ML-DFT-r2SCAN gives Ni2NSe (R-3m) a mean interband ε2 from 800 to 2500 nm of 33.3.

ML-DFT-r2SCAN gives Ti3Rh3Ge2Si (P-62m) a mean interband ε2 from 800 to 2500 nm of 31.6.

ML-DFT-r2SCAN gives Ti3Mo3Sb2 (R32) a mean interband ε2 from 800 to 2500 nm of 48.5.

ML-DFT-r2SCAN gives SrGaPtGe2 (I-4m2) a mean interband ε2 from 800 to 2500 nm of 30.4.

ML-r2SCAN+rVV10 gives Y2SbTe (P4/mmm) a mean interband ε2 from 800 to 2500 nm of 3.0.

ML-r2SCAN+rVV10 gives LaY2ScAs4 (P2/m) a mean interband ε2 from 800 to 2500 nm of 8.6.

ML-DFT-r2SCAN predicts that ScCaAgAu (F-43m) has a mean interband ε2 from 800 to 2500 nm of 15.6.

ML-DFT-r2SCAN predicts that Y15Mg12In20Ga8 (I4/mmm) has a mean interband ε2 from 800 to 2500 nm of 44.0.

ML-DFT-r2SCAN gives Zr2Zn2Sn (P-31m) a mean interband ε2 from 800 to 2500 nm of 31.2.

ML-DFT-r2SCAN predicts that Rh5Al2As (Pbam) has a mean interband ε2 from 800 to 2500 nm of 39.6.

ML-DFT-r2SCAN predicts that YCaAu2 (P4/mmm) has a mean interband ε2 from 800 to 2500 nm of 16.5.

ML-DFT-r2SCAN gives Sc4Pd15Sn (P4/mmm) a mean interband ε2 from 800 to 2500 nm of 25.2.

ML-DFT-r2SCAN gives Y4CoSn2Au3 (Immm) a mean interband ε2 from 800 to 2500 nm of 27.9.

ML-DFT-r2SCAN predicts that Ti3FeSi7 (Cmcm) has a mean interband ε2 from 800 to 2500 nm of 36.3.

ML-r2SCAN+rVV10 gives HfTeBiSb (P-6m2) a mean interband ε2 from 800 to 2500 nm of 29.0.

ML-DFT-r2SCAN predicts that Pt2CrIn (P4/mmm) has a mean interband ε2 from 800 to 2500 nm of 42.3.

ML-DFT-r2SCAN gives Mn2PdTe4 (C2/m) a mean interband ε2 from 800 to 2500 nm of 36.5.

ML-DFT-r2SCAN gives TaIr4Zn3 (P4/mmm) a mean interband ε2 from 800 to 2500 nm of 19.4.

ML-DFT-r2SCAN predicts that Ti7Fe7In2 (I-4m2) has a mean interband ε2 from 800 to 2500 nm of 38.7.

ML-DFT-r2SCAN predicts that ordered Sr0.5Ca0.5AgBiPd (P4/mmm) has a mean interband ε2 from 800 to 2500 nm of 18.7.

ML-r2SCAN+rVV10 predicts that La15Si3Te10Ir2 (P2/m) has a mean interband ε2 from 800 to 2500 nm of 11.9.

ML-DFT-r2SCAN gives CaLaFCu (R32) a mean interband ε2 from 800 to 2500 nm of 28.2.

ML-DFT-r2SCAN predicts that Sr2PtAs2 (P4/mbm) has a mean interband ε2 from 800 to 2500 nm of 8.9.

ML-DFT-r2SCAN predicts that ScCu6Sb17Ir2Ru12 (I4/mmm) has a mean interband ε2 from 800 to 2500 nm of 26.0.

ML-DFT-r2SCAN predicts that Ni6InZn5 (Cmmm) has a mean interband ε2 from 800 to 2500 nm of 21.0.

ML-DFT-r2SCAN gives LaCoAuGe2 (P3m1) a mean interband ε2 from 800 to 2500 nm of 29.6.

ML-DFT-r2SCAN predicts that Mn3Al3Ni4Pt2 (I4/mmm) has a mean interband ε2 from 800 to 2500 nm of 21.6.

ML-r2SCAN+rVV10 gives La5BiPu4 (Immm) a mean interband ε2 from 800 to 2500 nm of 54.2.

ML-DFT-r2SCAN gives Ti2MgPd4In (R-3m) a mean interband ε2 from 800 to 2500 nm of 33.7.

ML-r2SCAN+U predicts that KCa6O6(O2) (P6/mmm) has a mean interband ε2 from 800 to 2500 nm of 3.2.

ML-DFT-r2SCAN gives HfVGa2FeIr3 (P-3m1) a mean interband ε2 from 800 to 2500 nm of 32.8.

ML-DFT-r2SCAN gives Ni5PdTa6 (Cmmm) a mean interband ε2 from 800 to 2500 nm of 46.7.